Nb in Au at 700 K by ML-DFT-r2SCAN -> segregation free energy at grain boundaries (ΔF$_{seg}$) -0.19 eV
K in Ag at 500 K by ML-DFT-r2SCAN -> segregation free energy at grain boundaries (ΔF$_{seg}$) -0.86 eV
Rh with B in solid solution (850 K) by ML-DFT-r2SCAN -> segregation free energy at grain boundaries (ΔF$_{seg}$) -1.13 eV
Ru with Au in solid solution (450 K) by ML-DFT-r2SCAN -> segregation free energy at grain boundaries (ΔF$_{seg}$) -0.72 eV
Cu with P in solid solution (700 K) by ML-DFT-r2SCAN -> segregation free energy at grain boundaries (ΔF$_{seg}$) -0.85 eV
Ti with Br in solid solution (650 K) by ML-DFT-r2SCAN -> segregation free energy at grain boundaries (ΔF$_{seg}$) -0.54 eV
Na in Rh at 400 K by ML-DFT-r2SCAN -> segregation free energy at grain boundaries (ΔF$_{seg}$) -0.81 eV
Rh with Ti in solid solution (600 K) by ML-DFT-r2SCAN -> segregation free energy at grain boundaries (ΔF$_{seg}$) -0.16 eV
Ti in Ta at 550 K by ML-DFT-r2SCAN -> segregation free energy at grain boundaries (ΔF$_{seg}$) -0.41 eV
Mo with Mg in solid solution (600 K) by ML-DFT-r2SCAN -> segregation free energy at grain boundaries (ΔF$_{seg}$) -0.52 eV
Al with Tl in solid solution (900 K) by ML-DFT-r2SCAN -> segregation free energy at grain boundaries (ΔF$_{seg}$) -0.73 eV
Mo with O in solid solution (500 K) by ML-DFT-r2SCAN -> segregation free energy at grain boundaries (ΔF$_{seg}$) -2.69 eV
Pt with P in solid solution (650 K) by ML-DFT-r2SCAN -> segregation free energy at grain boundaries (ΔF$_{seg}$) -1.42 eV
Pt with H in solid solution (850 K) by ML-DFT-r2SCAN -> segregation free energy at grain boundaries (ΔF$_{seg}$) -0.11 eV
Ba in Ta at 550 K by ML-DFT-r2SCAN -> segregation free energy at grain boundaries (ΔF$_{seg}$) -1.70 eV
Cu with Y in solid solution (650 K) by ML-DFT-r2SCAN -> segregation free energy at grain boundaries (ΔF$_{seg}$) -1.43 eV
yttrium in hexagonal close-packed cobalt at 750 K by ML-DFT-r2SCAN -> segregation free energy at grain boundaries (ΔF$_{seg}$) -1.36 eV
Cu with S in solid solution (650 K) by ML-DFT-r2SCAN -> segregation free energy at grain boundaries (ΔF$_{seg}$) -0.97 eV
Pt with Tc in solid solution (750 K) by ML-DFT-r2SCAN -> segregation free energy at grain boundaries (ΔF$_{seg}$) 0.02 eV
Ti with Cd in solid solution (400 K) by ML-DFT-r2SCAN -> segregation free energy at grain boundaries (ΔF$_{seg}$) -0.26 eV
Ni with In in solid solution (900 K) by ML-DFT-r2SCAN -> segregation free energy at grain boundaries (ΔF$_{seg}$) -0.72 eV
Ni with I in solid solution (550 K) by ML-DFT-r2SCAN -> segregation free energy at grain boundaries (ΔF$_{seg}$) -1.33 eV
Sr in Ni at 700 K by ML-DFT-r2SCAN -> segregation free energy at grain boundaries (ΔF$_{seg}$) -2.18 eV
Cu with Se in solid solution (400 K) by ML-DFT-r2SCAN -> segregation free energy at grain boundaries (ΔF$_{seg}$) -0.86 eV